Machine-learning estimates, not calculations

Task: estimate the surrogate hybrid DFT (HSE06) result for the Sc_Al–Be_Al complex in w-AlN.
Answer: pairing energy (neutral defects, positive means attraction) 0.12 eV

Q: What does ML-predicted hybrid DFT (HSE06) give for the Nb_Ga–Cl_P complex in zinc-blende GaP?
A: The pairing energy (Cl_P⁰ + Nb_Ga⁻ → (Cl_P-Nb_Ga)⁻, positive means attraction) is 0.91 eV.